Estimates from a network trained on simulations for possibly hypothetical materials

[ML-r2SCAN] hexagonal La1 Sb1 Zn1 [P6₃mc, hexagonal], pair of Zn_Sb and Sb_Zn antisite defects, charge: 0: E_f (close antisite pair) = 1.76 eV